According to ML-r2SCAN+rVV10, Cr2AlC(0001)/SrZnO2(001) (remark: this method failed a lab check) has a W_sep of 2.6 J/m².